{"formula": "U2Li9Rb3Si2Se16", "sg": "I4/m", "case": "neutral Li vacancy defect, lithium chemical potential at its upper limit", "xc": "ML-r2SCAN+rVV10", "defect formation energy [eV]": 2.9}
{"formula": "Im-3m V(110) on I-42m Cu2ZnGeS4(001)", "xc": "ML-r2SCAN+rVV10 with HSE06 band edges", "remark": "this method failed a lab check", "electron barrier [eV]": 0.9}
{"formula": "(Li,Ti)Ox-inserted amorphous SiO2/HfO2 (inserted cations: 50% Li, 50% Ti)", "xc": "ML-r2SCAN meta-GGA", "remark": "a learned potential made the glass; this method failed a lab check; the HfO2 is largely crystalline", "threshold shift [V]": -0.63}
{"formula": "Ni(100)/1L-HfSe2 contact", "xc": "ML-r2SCAN+rVV10 with HSE06 band edges", "remark": "this method failed a lab check", "electron barrier [eV]": 0.2}
{"formula": "Sn3MgBa", "sg": "I4mm", "xc": "ML-r2SCAN meta-GGA", "energy of formation [eV per atom]": -0.4}
{"formula": "crystalline HfZrN2 on an a-ZrO2 substrate", "xc": "ML-r2SCAN meta-GGA", "remark": "a learned potential made the glass", "unrelaxed work of separation [J/m²]": 2.4}
{"formula": "Nb2PdS6 (2L)", "xc": "ML-r2SCAN+rVV10", "remark": "this method failed a lab check", "work of separation [J/m²]": 0.35}
{"formula": "Pmmn CuTe(001) on Fd-3m ZnGa2O4(100)", "xc": "ML-r2SCAN+rVV10 with HSE06 band edges", "remark": "this method failed a lab check", "electron barrier [eV]": 0.5}
{"formula": "Ge3Al(001) surface", "sg": "Pmmn", "xc": "an ML model of the study of adsorption in HSE06 (starting from r2SCAN's structures)", "adsorption energy of CO by HSE06 [eV]": -0.4}
{"formula": "Cd10SiBi2Te6Se8", "sg": "I-4m2", "case": "at 300 K", "xc": "ML-r2SCAN meta-GGA", "isotopically pure lattice thermal conductivity [W/(m K)]": 1.0}
{"formula": "Fe2Zr(10-10) surface", "sg": "P63/mmc", "xc": "ML-r2SCAN+rVV10", "surface energy [J/m²]": 2.6}
{"formula": "Mo2SeS3", "sg": "P-6m2", "xc": "ML-r2SCAN+rVV10", "remark": "without LO-TO splitting", "top optical phonon [cm⁻¹]": 465}